Learned estimates of DFT results.

ZnBe2Se3 [Cc], substitutional Nd impurity at the Zn site (Nd_Zn), at the chemical potential limit most favorable to the defect | ML-r2SCAN with HSE06 band edges (remark: further charges may be stable) | defect formation energy ΔHD,q (q = 0, EF = EV): 3.9 eV
Sb3AgSiS7 [P6_3], H at an interstitial site (H_i), at the chemical potential limit most favorable to the defect | ML-r2SCAN with HSE06 band edges (remark: further charges may be stable) | defect formation energy ΔHD,q (q = 0, EF = EV): 1.8 eV